Approximate values: calculated results with some random noise added.

Using approximate r²SCAN, we find that the max. ETS over solute jumps for V(Sc)-mediated Ge(Sc) diffusion in bixbyite O3Sc2 (-2 charge state) is about 2.25 eV.
The value we adopt for the approximate HSE06 max. ETS over solute jumps of V(Cd)-mediated Sc(Cd) diffusion in zinc-blende CdTe (-1 charge state) is about 0.1 eV.
For a system consisting of F migration by the vacancy mechanism in GeO2 (P42/mnm, rutile, on O's site, paired with a vacancy of O, charge +1), the approximate r²SCAN max. ETS over solute jumps is 3.21 eV.
For V(Ti)-mediated Re(Ti) diffusion in C54 Si2Ti (remark: In r2SCAN the search met a form with two or more host atoms on other elements' sites, 1.6 eV under the path's top), the max. ETS over solute jumps at the approximate r²SCAN level of theory is about 5.2 eV.
Modelling Zn migration by the vacancy mechanism in GaN (P63mc, wurtzite, on Ga's site, paired with a vacancy of Ga, charge -4) (remark: The guest and the vacancy have formal charges of one sign, so they may repel, and be kept together only by the definition) with approximate r²SCAN, one finds that the max. ETS over solute jumps is 1.59 eV.
Evaluating the max. ETS over solute jumps for Be migration by the vacancy mechanism in GaP (F-43m, zinc-blende, on Ga's site, paired with a vacancy of Ga, charge -4) (remark: The guest and the vacancy have formal charges of one sign, so they may repel, and be kept together only by the definition) with approximate HSE06 gives 2.30 eV.
The short answer is that the approximate r²SCAN max. ETS over solute jumps for V(O)-mediated Cl(O) diffusion in β-Ga2O3 (+1 charge state) is about 3.55 eV.
Note on V(Ga)-mediated Ca(Ga) diffusion in β-Ga2O3 (-4 charge state) (remark: The guest and the vacancy have formal charges of one sign, so they may repel, and be kept together only by the definition; In r2SCAN a form with the empty site further from the guest, or the host further rearranged, lies up to 0.5 eV below the lowest compact form; The r2SCAN search in 90 sites also met a path whose top is at only about 1.8 eV): max. ETS over solute jumps with approximate HSE06 is about 2.06 eV.
Estimated max. ETS over solute jumps for V(Ta)-mediated Zr(Ta) diffusion in WC-type NTa (approximate r²SCAN): 2.2 eV.
Estimated max. ETS over solute jumps for vacancy-mediated vanadium diffusion on the niobium sublattice in bcc Nb (approximate r²SCAN): 1.35 eV.
With approximate r²SCAN, the max. ETS over solute jumps for V(In)-mediated Al(In) diffusion in zinc-blende InP (-3 charge state) is 2.2 eV.
System: Mg migration by the vacancy mechanism in Pt (Fm-3m, fcc, on Pt's site, paired with a vacancy of Pt); functional: approximate r²SCAN; max. ETS over solute jumps: 0.4 eV.
Next is V(Ni)-mediated Ti(Ni) diffusion in orthorhombic NiSi (remark: The lowest form has the vacancy as far from the guest as the definition allows, so they may repel, and be kept together only by the definition), where approximate r²SCAN puts the max. ETS over solute jumps at 0.9 eV.
In the case of V(W)-mediated Ru(W) diffusion in bcc W, the max. ETS over solute jumps from approximate r²SCAN is 1.40 eV.
For V(N)-mediated C(N) diffusion in orthorhombic N2OSi2 (neutral), the max. ETS over solute jumps at the approximate r²SCAN level of theory is 4.5 eV.
In approximate r²SCAN, the max. ETS over solute jumps associated with V(Ti)-mediated Si(Ti) diffusion in rock-salt CTi (remark: The C atoms round a vacancy of Ti can bond to each other in many ways, of which a search meets only some) is about 5.34 eV.
Estimated max. ETS over solute jumps for Co migration by the vacancy mechanism in TaC (Fm-3m, rock-salt, on Ta's site, paired with a vacancy of Ta) (remark: The search reached its limit of time before it had tried every likely hop, so a lower path is likelier than usual; The lowest form has the vacancy as far from the guest as the definition allows, so they may repel, and be kept together only by the definition) (approximate r²SCAN): about 1.3 eV.
For the max. ETS over solute jumps for V(C)-mediated Ge(C) diffusion in diamond-cubic C (-2 charge state), the approximate HSE06 value is 8.39 eV.
